# Properties predicted by machine learning for materials that may not exist

## Pd1 Y4 Zn3 in P4/mmm, #123, pair of Pd_Y and Y_Pd antisite defects, charge: 0
ML-r2SCAN results
energy to exchange two nearby atoms: 2.17 eV

## HfGeO4(001)/TeO3(11-20) interface
ML-r2SCAN+rVV10 with HSE06 band edges results
valence offset (film less substrate): 0.64 eV

## In4SeTe3 in Pmn21
ML-HSE06 with spin-orbit coupling where it matters, over all directions results
mean electron effective mass: 0.36 m_e

## calcium (Ca) in P63/mmc, #194, dilute-limit Ta incorporation
ML-r2SCAN results
heat of solution from its element: 1.80 eV